These calculated values have been blurred a little, so none is exact.

This section concerns Si on Zr's site next to Si on Zr's site in monoclinic ZrO2 (P21/c), whose metastable (-/0) acceptor level below the conduction band in approximate DFT-HSE06 is -0.25 eV.
Approximate DFT-HSE06 metastable (2-/-) double acceptor level below the conduction band for La on Al's site next to interstitial O in α-Al2O3 (R-3c): 3.74 eV.
We report the approximate DFT-HSE06 metastable (+/2+) double donor level below the conduction band for a pair made of a nitrogen substitutional on oxygen and a zinc-site vacancy in wurtzite ZnO (remark: N_O–v_Zn can rearrange into a lower defect) as 1.5 eV.
The table lists the approximate DFT-HSE06 metastable (-/0) acceptor level below the conduction band for N on As's site next to interstitial Li in zinc-blende GaAs (F-43m) (remark: the host may rearrange around N_As–Li_i(-1)) as about 0.1 eV.
In the case of a pair made of a beryllium substitutional on boron and a silicon substitutional on boron in h-BN (P63/mmc, #194) (remark: Be_B–Si_B(-2) may not be converged), the metastable (2-/-) double acceptor level below the conduction band from approximate DFT-HSE06 is 1.5 eV.
With exchange and correlation described by approximate DFT-HSE06, the metastable (0/+) donor level below the conduction band for a pair made of a nitrogen substitutional on oxygen and a titanium substitutional on hafnium in HfO2 (Pca21, #29) is 4.4 eV.
